Estimated by a model fitted to DFT

With ML-r2SCAN+rVV10, we obtain for R-3 SbI3(01-12) on I-42d CuInSe2(101) a work of separation W_sep of 0.33 J/m2.
Calculations on a film of hexagonal MoTe2(0001) on Tl2PtCl6(111) with ML-r2SCAN+rVV10 yield a work of separation W_sep of 0.36 J/m2.
Calculations on a film of Ni2Si(101) on TlInTe2(110) with ML-r2SCAN+rVV10 (remark: this method failed a lab check: work of separation) yield a work of separation W_sep of 1.49 J/m2.
Calculations on a film of Ag2F(10-10) on Rb2PtC2(10-10) with ML-r2SCAN+rVV10 (remark: this method failed a lab check: work of separation) yield a work of separation W_sep of 0.58 J/m2.
Calculations on a film of YCu5(11-21) on CuAlS2(101) with ML-r2SCAN+rVV10 (remark: this method failed a lab check: work of separation) yield a work of separation W_sep of 1.64 J/m2.
Calculations on Fd-3m LaNi2(100) on I4/mmm Pa(110) with ML-r2SCAN+rVV10 yield a work of separation W_sep of 3.52 J/m2.
Calculations on the B-terminated ReB2(0001)/Ti(0001) interface with ML-r2SCAN+rVV10 (remark: this method has passed no lab check, and failed one on pairs that react) yield a work of separation W_sep of 7.3 J/m2.
Calculations on a film of Ti2N(111) on TlSbTe2(10-14) with ML-r2SCAN+rVV10 (remark: this method failed a lab check: work of separation) yield a work of separation W_sep of 2.61 J/m2.
With ML-r2SCAN+rVV10, we obtain for a film of V(111) on Re(0001) a work of separation W_sep of 5.49 J/m2.
With ML-r2SCAN+rVV10, we obtain for a film of FeAl3Si2(100) on TiC(100) a work of separation W_sep of 2.18 J/m2.
With ML-r2SCAN+rVV10, we obtain for the Sn-terminated Zr2SnC(0001)/Al(111) interface (remark: this method has passed no lab check, and failed one on pairs that react) a work of separation W_sep of 1.84 J/m2.
Calculations on a film of Ti5Al2C3(0001) on HfTe2(0001) with ML-r2SCAN+rVV10 yield a work of separation W_sep of 1.88 J/m2.